Calculated results with some random noise added

Task: estimate the approximate HSE06 result for substitutional Si on the Ge site in the first coordination shell of the As-on-Ge substitution in rutile GeO2.
Answer: depth of the +1/-1 level below the CBM 0.79 eV

Task: estimate the approximate HSE06 result for a vacancy on the W site in 2H-WS2.
Answer: 0/-1 ionization level above the VBM 0.07 eV

Q: What does approximate r2SCAN give for Ca migration by the vacancy mechanism in GaSb (space group F-43m) (zinc-blende, on Ga's site, paired with a vacancy of Ga, charge -4) (remark: The guest and the vacancy have formal charges of one sign, so they may repel, and be kept together only by the definition)?
A: The long-range migration barrier (in all three dimensions) is 2.12 eV.

Q: What does approximate HSE06 give for substitutional Al on the Zn site as a nearest neighbour of an extra H atom between lattice sites in crystalline InGaZnO4, with Ga and Zn ordered in rows?
A: The reaction energy gain for Al_Zn(+1) + H_i(+1) → Al_Zn–H_i(+2) is -0.61 eV.

Q: What does approximate HSE06 give for Cu_int [+1] in InP (space group F-43m) (zinc-blende)?
A: The migration energy (in all three dimensions) is 0.6 eV.

Task: estimate the approximate HSE06 result for the first-neighbour pair formed by an empty O lattice site and a vacancy left by a missing O atom in alpha-Al2O3 (remark: v_O–v_O(-4) may not be converged; the host may rearrange around v_O–v_O(-4)).
Answer: energy gain upon v_O(-2) + v_O(-2) → v_O–v_O(-4) 1.19 eV

Task: estimate the approximate HSE06 result for the interstitial Co atom carrying total charge +1 in HfSiO4 (space group I41/amd) (zircon-type, unpaired electrons: 2) (remark: By the program's test, r2SCAN's top is a crossing of two electronic states, and not a smooth saddle).
Answer: diffusion barrier (along [0 0 1]) 0.72 eV

Q: What does approximate r2SCAN give for P on Si moving with a neighbouring V_Si carrying total charge -2 in 4H-SiC (unpaired electrons: 1)?
A: The migration barrier (within the (0 0 1) plane) is 3.42 eV.

Task: estimate the approximate HSE06 result for one Zn atom in place of a host Ga atom adjacent to N on the As sublattice in zinc-blende GaAs.
Answer: binding energy of the -1 complex 0.57 eV

Q: What does approximate HSE06 give for a Pd_Si substitution in diamond cubic Si?
A: The +1/0 charge-state transition energy above the VBM is 0.4 eV.

Q: What does approximate HSE06 give for the Al_Si-Cu_i complex in α-quartz SiO2 (remark: the host may rearrange around Al_Si–Cu_i(-2))?
A: The ε(0/-2) above the valence band maximum is 7.67 eV.

Task: estimate the approximate HSE06 result for one B atom in place of a host Ga atom as a nearest neighbour of interstitial F in wurtzite GaN (space group P63mc) (remark: B_Ga–F_i can rearrange into a lower defect; F_i can rearrange into a lower defect).
Answer: binding energy (positive if they attract) (B_Ga(0) + F_i(-1) → B_Ga–F_i(-1)) -0.02 eV

Q: What does approximate r2SCAN give for interstitial silicon diffusion in BN (space group P63/mmc) (hexagonal, charge +2)?
A: The migration energy (within the (0 0 1) plane) is 0.31 eV.

Task: estimate the approximate HSE06 result for P interstitial [-1] in AlAs (zinc-blende).
Answer: migration barrier (in all three dimensions) 1.06 eV

Q: What does approximate HSE06 give for a nearest-neighbor pair of substitutional Si on the C sublattice and Al in place of one C atom in C (space group Fd-3m)?
A: The complex binding energy, Al_C(+1) + Si_C(0) → Al_C–Si_C(+1) is 1.12 eV.

Task: estimate the approximate HSE06 result for B_int(-1) in rock-salt MgO (unpaired electrons: 2).
Answer: long-range migration barrier (in all three dimensions) 3.11 eV

Task: estimate the approximate HSE06 result for the Sn_Hf-Sr_Hf pair in m-HfO2 (remark: the host may rearrange around Sn_Hf–Sr_Hf(+1); a lower state of Sn_Hf–Sr_Hf(+1) may be missing; the host may rearrange around Sn_Hf–Sr_Hf(0)).
Answer: transition level above valence band (+1/0) 0.58 eV

Q: What does approximate r2SCAN give for the Cu interstitial carrying total charge 0 in Si2N2O (orthorhombic, unpaired electrons: 1)?
A: The migration enthalpy (along [0 0 1]) is 0.06 eV.

Task: estimate the approximate HSE06 result for Sr at a site normally held by Hf immediately neighbouring W on the Hf sublattice in HfZrO4 (space group Pc) (an ordered alloy).
Answer: neutral-state association energy 4.68 eV

Q: What does approximate HSE06 give for a complex of Al substituting for Ge and an As_Ge substitution in alpha-Ge?
A: The binding energy at E_F = the valence band's top is 0.28 eV.

Task: estimate the approximate r2SCAN result for interstitial H diffusion in TiO2 (space group P42/mnm) (rutile, charge +1) (remark: The test that the top is a first-order saddle didn't settle).
Answer: migration barrier (along [0 0 1]) 0.3 eV

Task: estimate the approximate HSE06 result for C on O's site next to Ge on Ga's site in β-Ga2O3.
Answer: binding energy (positive if they attract) (C_O(0) + Ge_Ga(+1) → C_O–Ge_Ga(+1)) 0.64 eV

Task: estimate the approximate HSE06 result for an interstitial F atom with the Sr-on-Zr substitution as its nearest neighbour in monoclinic ZrO2 (remark: Sr_Zr–F_i can rearrange into a lower defect; F_i can rearrange into a lower defect).
Answer: defect-pair binding energy for Sr_Zr(-2) + F_i(-1) → Sr_Zr–F_i(-3) 0 eV

Q: What does approximate r2SCAN give for C_O–V_O pair in the -2 charge state in wurtzite BeO (remark: At the highest saddle the closed shell isn't the lowest electronic state)?
A: The migration enthalpy (within the (0 0 1) plane) is 5.46 eV.

Task: estimate the approximate HSE06 result for a Cl_O substitution in cubic Y2O3 (space group Ia-3).
Answer: transition level above valence band (0/-1) 4.84 eV

Task: estimate the approximate HSE06 result for a single Y atom replacing Sn immediately neighbouring the V_Sn defect in litharge-type SnO.
Answer: binding energy, neutral complex from neutral partners 1.16 eV

Q: What does approximate HSE06 give for O on N's site next to O on N's site in β-Si3N4 (remark: the host may rearrange around O_N–O_N(-2))?
A: The 0/-2 thermodynamic level (from VBM) is 4.45 eV.

Q: What does approximate HSE06 give for substitutional Y on the Al site next to a vacancy on the N sublattice in wurtzite AlN?
A: The position of the +2/+1 level above the VBM is 1.11 eV.

Q: What does approximate HSE06 give for a vacancy on the W site beside an O_Se substitution in 2H-WSe2?
A: The binding energy of the neutral pair is -0.11 eV.

Q: What does approximate r2SCAN give for the interstitial Si atom carrying total charge +4 in LiTaO3 (rhombohedral)?
A: The energy barrier for diffusion (excluding formation) (in all three dimensions) is 2.33 eV.